# Surrogate-model predictions

When the (001) surface of CuTa3O8 (#11) is calculated with ML-r2SCAN+U+rVV10, the ionization potential is 6.66 eV.